Neural-network predictions for materials that may not exist

| formula | space group | theory | remark | result |
|---|---|---|---|---|
| GaAs0.25P0.75/Ge0.9375Sn0.0625 on ZnSe(001) | - | ML-HSE06+SOC | this method failed a lab check | conduction band step from GaAs0.25P0.75 to Ge0.9375Sn0.0625 -0.2 eV |
| Na3Ce2Pu4In3S12 | P-1 | ML-DFT-r2SCAN | - | electronic part of the relative permittivity at the r²SCAN level 7.2 |
| melt-quenched amorphous W0.83N0.11Hf0.06 | - | ML-DFT-r2SCAN | a learned potential made the glass | E_form 0.2 eV atom⁻¹ |
| β-Al0.75Ga1.25O3/β-Al0.25In0.5Ga1.25O3 heterojunction, (−201) orientation, at the in-plane lattice constant of β-Al0.75Ga1.25O3 | - | an ML model of a dielectric-dependent hybrid+SOC | this method failed a lab check | conduction band step from β-Al0.75Ga1.25O3 to β-Al0.25In0.5Ga1.25O3 -0.7 eV |